These calculated values have been blurred a little, so none is exact

{"formula": "zircon, ZrSiO4", "case": "O-site C with an adjacent O vacancy with charge -2", "xc": "approximate HSE06", "kinetic barrier to long-range diffusion (in all three dimensions) [eV]": 3.58}